Predictions of a model fitted to DFT for materials that may not exist (not first-principles results):

[ML-r2SCAN+rVV10] BiRuSe [P21/c], (100) surface: ionization potential = 4.68 eV
[ML-r2SCAN+rVV10] SrPrAlO4 [I4mm], (110) surface (remark: 4f levels left out): ionization potential = 5.86 eV
[ML-r2SCAN meta-GGA] TlNdSe2 [R-3m], (0001) surface (remark: 4f levels left out): ionization potential = 4.41 eV
[ML-r2SCAN+rVV10] triclinic Al2OBr4 [P-1], (100) surface: ionization potential = 7.27 eV
[ML-r2SCAN+rVV10] InVO4 [I41/a], (001) surface: ionization potential = 8.08 eV
[ML-r2SCAN meta-GGA] PbO [Pbcm], (210) surface: ionization potential = 5.09 eV
[ML-r2SCAN meta-GGA] orthorhombic strontium gallate [Cmcm], (001) surface: ionization potential = 5.14 eV
[ML-r2SCAN+U] tetragonal Na3MgCl5 [I4/mcm], (110) surface: ionization potential = 7.02 eV
[ML-r2SCAN meta-GGA] orthorhombic MgInSiN3 [Pna2_1], (110) surface: ionization potential = 4.67 eV
[ML-r2SCAN meta-GGA] hexagonal MgZn12Se12S [P6_3mc], (10-10) surface: ionization potential = 5.98 eV
[ML-r2SCAN meta-GGA] orthorhombic RbNb3Cr2O14 [Imm2], (100) surface: ionization potential = 7.28 eV
[ML-r2SCAN+U] tetragonal Ni4FeO5 [I4/m], (001) surface: ionization potential = 4.19 eV
[ML-r2SCAN meta-GGA] Cu3VTe4 [P-43m], (100) surface: ionization potential = 4.39 eV
[ML-r2SCAN meta-GGA] NASICON-type calcium zirconium phosphate, (10-14) surface: ionization potential = 6.79 eV
[ML-r2SCAN meta-GGA] orthorhombic Sm2O2(TiO3) [Pbcn], (010) surface (remark: 4f levels left out): ionization potential = 5.86 eV
[ML-r2SCAN meta-GGA] tetragonal K6WN4 [P4_2/nmc], (101) surface: ionization potential = 1.64 eV
[ML-r2SCAN meta-GGA] rhombohedral CaGa2As2O7 [R-3], (11-26) surface: ionization potential = 5.96 eV
[ML-r2SCAN meta-GGA] hexagonal SrCaAg2P2 [P6_3/mmc], (20-21) surface: ionization potential = 3.31 eV
[ML-r2SCAN+U+rVV10] orthorhombic Zr2O3F2 [Cmmm], (001) surface: ionization potential = 8.28 eV
[ML-r2SCAN+U] trigonal dysprosium oxysulfide [P-3m1], (10-12) surface (remark: 4f levels left out): ionization potential = 5.32 eV
[ML-r2SCAN meta-GGA] orthorhombic K2SrMgSb2 [Pmc2_1], (010) surface: ionization potential = 2.03 eV
[ML-r2SCAN meta-GGA] rhombohedral NaLa3RuO6 [R-3c], (11-20) surface: ionization potential = 2.08 eV
[ML-r2SCAN+U] trigonal HgNi3O4 [P-3m1], (10-10) surface: ionization potential = 5.35 eV
[ML-r2SCAN+rVV10] FeSe [P4/nmm], (001) surface: ionization potential = 4.92 eV
[ML-r2SCAN meta-GGA] Ba4Zr2O9 [P21/c], (011) surface: ionization potential = 3.56 eV
[ML-r2SCAN+U] orthorhombic TeMoO6 [Imm2], (110) surface: ionization potential = 8.54 eV
[ML-r2SCAN meta-GGA] triclinic La2MoO5 [P-1], (001) surface: ionization potential = 3.43 eV
[ML-r2SCAN+U] monoclinic Cu2Pa4O11 [C2/c], (10-1) surface: ionization potential = 5.53 eV
[ML-r2SCAN+rVV10] monoclinic K3USn2S6 [C2/m], (001) surface: ionization potential = 3.53 eV
[ML-r2SCAN+rVV10] cubic strontium sulfide [Fm-3m], (100) surface: ionization potential = 4.76 eV
[ML-r2SCAN+rVV10] YThO2N [P-3m1], (0001) surface: ionization potential = 4.79 eV
[ML-r2SCAN meta-GGA] trigonal Tl4Hf5O12 [P-3], (01-11) surface: ionization potential = 5.32 eV